Estimates, from a fitted model

# ML-estimated formation energy [eV per atom]; ML-estimated bulk modulus [GPa]; ML-estimated volume per atom [Å³]; ML-estimated total thermal conductivity [W/(m K)]; ML-estimated Debye temperature [kelvin]
Re0.44Os0.56 -0.13 390 14.27 55 450
Al2 Cu1 In1 -0.09 79 17.39 74 310
F10 S7 Sn6 -1.61 24 19.53 1.8 230
Mn<sub>6</sub>N<sub>3.24</sub>Br<sub>2.16</sub> -0.67 73 15.40 5.0 330
CeHfNCl5 -2.29 30 25.2 1.3 200
Rh5 Sm1 -0.26 170 16.84 25 330
B3 La1 O8 Ti1 -3.07 110 10.77 2.9 540
Hf2 Ru2 S11 Y2 -1.49 69 19.80 2.3 300
In<sub>0.84</sub>S<sub>0.5</sub>Te<sub>0.5</sub> -0.53 38 27.1 1.6 180
Ag2 Be1 O2 -1.23 100 12.48 2.7 250
Ga2 Ge1 O5 -2.16 130 11.76 6.3 520
Pt3 Si1 -0.59 240 14.41 5.4 250
Pnma NdCo0.98Ni0.02O2.985 -2.58 170 10.73 4.5 460
K1 P3 -0.31 14 26.6 2.6 230
Sr<sub>0.95</sub>Ca<sub>0.05</sub>O<sub>1.968</sub> -2.23 80 14.06 1.8 390
Al1 In1 Ni2 -0.43 140 13.56 67 340